Estimated by a model fitted to DFT

## monoclinic HfO2 (P21/c), Cu on Hf's site next to Sc on Hf's site
estimated DFT-HSE06 results
remark: shallow levels aren't counted
(-/2-) double acceptor level above the valence band: 1.37 eV